Approximate values from a learned model for possibly hypothetical materials (not first-principles results)

Task: estimate the ML-r²SCAN result for MgCrIrO6 [P42nm, #102].
Answer: specific heat at constant volume at 298 K 0.433 J g⁻¹ K⁻¹